formula & space group & functional & permittivity at 633 nm (ε1) \\
\hline
Mn2Pd8Te & C2/m & ML-r2SCAN meta-GGA & -3.4 \\